Estimates for ideal, clean interfaces

Compound, Theory, Remark, Result
Hf5Te4(100) [I4/m]/Nb(110) [Im-3m], surrogate r2SCAN+rVV10, -, work of separation (WoS) 1.75 J/m^2
Zr5Te6(10-10) [P-3m1]/MoTe2(0001) [P6_3/mmc], surrogate r2SCAN+rVV10, this method failed a lab check: work of separation, work of separation (WoS) 0.24 J/m^2
AuI(001) [P4_2/ncm]/Ca3BiN(100) [Pm-3m], surrogate r2SCAN+rVV10, -, work of separation (WoS) 0.59 J/m^2
R-3m KNdTe2(0001) on P63mc BeO(10-10), surrogate r2SCAN+rVV10, -, work of separation (WoS) 0.35 J/m^2
YP(100) [Fm-3m]/Hf(10-11) [P6_3/mmc], surrogate r2SCAN+rVV10, -, work of separation (WoS) 2.35 J/m^2
Ga2AsP(100) [P-4m2] [zincblende (110)]/SiGe(110) [F-43m], surrogate r2SCAN+rVV10, -, work of separation (WoS) 2.58 J/m^2
Cmmm Nb5B6(010) on Pm-3m YZn(100), surrogate r2SCAN+rVV10, -, work of separation (WoS) 3.71 J/m^2
Ir(001)–LaInO3(010) interface, surrogate r2SCAN+rVV10, this method failed a lab check: a work of adhesion's change between two substrates, interfacial cleavage energy 2.48 J/m^2
YB4(110) [P4/mbm]/TiSi2(010) [Fddd], surrogate r2SCAN+rVV10, -, work of separation (WoS) 2.77 J/m^2
Nb3B2(111) [P4/mbm]/TiSe(10-10) [P6_3/mmc], surrogate r2SCAN+rVV10, -, work of separation (WoS) 2.83 J/m^2
F-43m VFeSb(110) on P21/c Ca3WO6(010), surrogate r2SCAN+rVV10, -, work of separation (WoS) 1.86 J/m^2
Hf3Ge(110) [P4_2/n]/Ti6Ge5(010) [Ibam], surrogate r2SCAN+rVV10, -, work of separation (WoS) 3.98 J/m^2
ZrSi2(010) [Cmcm]/HfMo2(110) [Fd-3m], surrogate r2SCAN+rVV10, -, work of separation (WoS) 4.9 J/m^2
P-3m1 Ni2In3(0001) on P-3m1 Ti2O(0001), surrogate r2SCAN+rVV10, -, work of separation (WoS) 3.19 J/m^2
MoO2(10-1) [P2_1/c]/Ag(110) [Fm-3m], surrogate r2SCAN+rVV10, -, work of separation (WoS) 0.91 J/m^2
I-4 ZnIn2Se4(100) on P-4m2 Ga2AsP(001) [zincblende (100)], surrogate r2SCAN+rVV10, -, work of separation (WoS) 0.8 J/m^2
Al(100) [Fm-3m]/Ho(10-11) [P6_3/mmc], surrogate r2SCAN+rVV10, -, work of separation (WoS) 2.57 J/m^2
Pb(111) on CaO(110) (rock salt structure), surrogate r2SCAN+rVV10, this method failed a lab check: a work of adhesion's change between two substrates, interfacial cleavage energy 0.92 J/m^2
Ir2Si(100) [Pnma]/NbAs2(20-1) [C2/m], surrogate r2SCAN+rVV10, -, work of separation (WoS) 3.1 J/m^2
Sr(001)–Ti-terminated Ti5Si3(10−11) interface, surrogate r2SCAN+rVV10, "this method has passed no lab check, and failed one on pairs that react", interfacial cleavage energy 1.68 J/m^2
Ti2C(100) [Fd-3m]/Ge(100) [Fd-3m], surrogate r2SCAN+rVV10, this method failed a lab check: work of separation, work of separation (WoS) 2.67 J/m^2
LaSe(100) [Fm-3m]/MgB2(10-11) [P6/mmm], surrogate r2SCAN+rVV10, -, work of separation (WoS) 1.31 J/m^2
V8N(100) [P4_2/mnm]/MgO(100) [Fm-3m], surrogate r2SCAN+rVV10, this method failed a lab check: work of separation, work of separation (WoS) 1.56 J/m^2
AlGaAs2(100) [P-4m2] [zincblende (110)]/FeP2(010) [Pnnm], surrogate r2SCAN+rVV10, -, work of separation (WoS) 1.24 J/m^2